Output of a DFT surrogate for known or invented materials.

crystal & theory & remark & Young's modulus [GPa] \\
\hline
amorphous Zn49In37Ga14 oxide & ML-r2SCAN+rVV10 & a learned potential made the glass & 100 \\
amorphous Si₇₅B₅C₂₀ (at.%, 2.183 g/cc) & ML-r2SCAN+rVV10 & a learned potential made the glass & 119 \\
amorphous (SiO₂)₀.₈₃₇(B₂O₃)₀.₀₉₉(Al₂O₃)₀.₀₆₄ & ML-r2SCAN+rVV10 & a learned potential made the glass & 60 \\
amorphous Fe₆₀Co₃₁B₉ & ML-r2SCAN & a learned potential made the glass; the modulus is about 15% above a fully relaxed glass's & 159 \\
amorphous B60Si32Al8 oxynitride with 17% N & ML-r2SCAN+rVV10 & a learned potential made the glass & 55 \\
amorphous Ni₄₁Fe₃₃Ta₁₀B₁₆ & ML-r2SCAN & a learned potential made the glass; the modulus is about 15% above a fully relaxed glass's & 150 \\
amorphous B₃₈C₅₅N₇ (2.849 g/cc) & ML-r2SCAN+rVV10 & a learned potential made the glass & 479 \\
amorphous (PbO)₀.₄₃(ZrO₂)₀.₃₉(TiO₂)₀.₁₈ & ML-r2SCAN+rVV10 & a learned potential made the glass & 62 \\